Machine-learning estimates, not calculations

Ge (Fd-3m), Mg substituting Ge and migrating via a Ge vacancy [-4], diamond-cubic by surrogate r2SCAN => hopping barrier for long-range diffusion 1.44 eV